{"formula": "Cd(0001) on a ZnGa2O4(001) (spinel structure) substrate", "xc": "ML-r²SCAN+rVV10 with HSE06 band edges", "electron injection barrier [eV]": 0.75}
{"formula": "Os(0001) on a Zr-terminated CaZrO3(010) (orthorhombic perovskite structure) substrate", "xc": "ML-r²SCAN+rVV10 with HSE06 band edges", "electron injection barrier [eV]": 2.52}
{"formula": "NiAl(110) on a CuAlO2(01−12) (delafossite structure) substrate", "xc": "ML-r²SCAN+rVV10 with HSE06 band edges", "electron injection barrier [eV]": 1.75}
{"formula": "TiN(001) on a LaScO3(100) (orthorhombic perovskite structure) substrate", "xc": "ML-r²SCAN+rVV10 with HSE06 band edges", "electron injection barrier [eV]": 1.63}
{"formula": "Cu(111) on a BaF2(111) (fluorite structure) substrate", "xc": "ML-r²SCAN+rVV10 with HSE06 band edges", "electron injection barrier [eV]": 3.59}
{"formula": "CuAu(101) on an Al2O3(0001) (corundum structure) substrate", "xc": "ML-r²SCAN+rVV10 with HSE06 band edges", "electron injection barrier [eV]": 5.48}
{"formula": "Pd(001) on a MgF2(101) (rutile structure) substrate", "xc": "ML-r²SCAN+rVV10 with HSE06 band edges", "electron injection barrier [eV]": 3.79}
{"formula": "Pt(111) on CaTiO3(100) (orthorhombic perovskite structure)", "xc": "ML-r²SCAN+rVV10 with HSE06 band edges", "electron injection barrier [eV]": 0.74}